According to ML-r2SCAN with HSE06 band edges, substitutional Nb on the Ti site (NbTi) in GeMg2N4Ti [No. 31] (remark: further charges may be stable) has a (+1/0) charge transition level below the CBM of 0.72 eV.
According to ML-DFT (r2SCAN), Ir15MgO12Se6Tl2 [No. 123] has a cohesive energy of 5.26 eV atom⁻¹.
According to ML-DFT (r2SCAN), P2Sc6SeTe3 [No. 12] has an elastic modulus c66 of 49.8 GPa.
At the ML-DFT (r2SCAN) level, F5GeSb [No. 57] shows a linear pressure coefficient of Eg of -1 meV/GPa.
At the ML-r2SCAN+rVV10 shifted to the HSE06 gap level, BF7Zn2 [No. 62] shows an E_onset (direct absorption, α = 10/μm) of 9.00 eV.
According to ML-DFT (r2SCAN), NaLi2PO4 [P-6] has an electron effective mass mn* (density of states) of 0.58 mₑ.
At the ML-hybrid DFT (HSE06) level, Br6HgSn [No. 225] shows a predicted lowest direct bandgap of 1.85 eV.
At the ML-r2SCAN+U level, Ca2O6ScW [No. 14] shows an elastic modulus c33 of 292 GPa.